Sc3B3O (space group Cmcm, orthorhombic) was studied in ML-PBEsol, where its shear modulus of elasticity equals 136 GPa.
Within ML-r2SCAN+rVV10 with HSE06 band edges, a film of Tc (10-11) (P63/mmc) on Ca2Si (001) (Pnma) (remark: this method failed a lab check) is found to have a Schottky barrier height for electrons of 0.41 eV.
Zr9Pd8N6 (space group R32) was studied in ML-r2SCAN, where its bulk resistivity at room temperature equals 71 μΩ cm.
ZnTe (110) (F-43m) on a RbIO3 (11-20) (R3m) substrate was studied in ML-r2SCAN+rVV10 with HSE06 band edges, where its valence-band edge of ZnTe above that of RbIO3 equals 2.30 eV.
Within ML-r2SCAN with HSE06's shift, amorphous ZrSiOxNy (Zr:Si = 58:42, O:N = 64:36) (remark: a learned potential made the glass; this method failed a lab check) is found to have a predicted Tauc gap of 3.66 eV.
Within ML-BEEF-vdW, on RPBE's structures, the (100) surface of Sr2FeTeO6 (space group P21/c) is found to have a S adsorption energy (BEEF-vdW) of -0.77 eV.
Within ML-r2SCAN, Ir4TaCa2Si3 (space group R3m, rhombohedral) is found to have a predicted band gap of 0.00 eV.
Within ML-r2SCAN+rVV10, C11H9IO4 (space group P-1, triclinic) is found to have an effective mass of holes of 6.1 m_0.
a film of LaH2 (110) (Fm-3m) on CdSiAs2 (110) (I-42d) was studied in ML-r2SCAN+rVV10 with HSE06 band edges (remark: this method failed a lab check), where its Schottky barrier height for electrons equals 0.46 eV.
Within ML-r2SCAN with HSE06 band edges, the LaPd5/β-Ga2O3 (001) interface (remark: this method failed a lab check) is found to have a Schottky barrier height for electrons of 0.42 eV.
SnGeO3 (space group R-3, rhombohedral) was studied in ML-r2SCAN+rVV10 (remark: without LO-TO splitting), where its highest-frequency Γ mode without LO–TO splitting equals 729 cm⁻¹.
amorphous Fe0.39Co0.21Al0.21Zr0.19 was studied in ML-r2SCAN (remark: a learned potential made the glass), where its energy of formation from the elements equals -0.10 eV per atom.
amorphous Si0.66P0.18B0.16O2.01 was studied in ML-r2SCAN+rVV10 (remark: a learned potential made the glass), where its mass density (ρ) equals 2.22 g/cm^3.
Within ML-r2SCAN+rVV10, amorphous Sn0.43W0.29Zn0.17Ga0.11O2.065 (remark: a learned potential made the glass) is found to have a Young's modulus E of 84 GPa.
Within ML-r2SCAN+U and HSE06, MgNiSnO9P2 (space group Pnma, orthorhombic) is found to have a low-frequency dielectric constant of 7.0.
VNi2Ga on β-Ga2O3(100) was studied in ML-r2SCAN with HSE06 band edges (remark: this method failed a lab check), where its Schottky barrier height for electrons equals 0.32 eV.